# Properties predicted by machine learning for materials that may not exist (not calculations)

an ML model of a dielectric-dependent hybrid + spin-orbit coupling predicts that La₀.₅Y₀.₅Al₀.₅In₀.₅O₃/KTaO₃ (substrate: NdGaO₃(001)) (remark: this method failed a lab check) has a hole barrier from the first layer into the second of 0.01 eV.
ML-r2SCAN predicts that the (1 1 0) facet of Sn₄Te₃S (space group P4̄m2) has an ionization energy of 4.37 eV.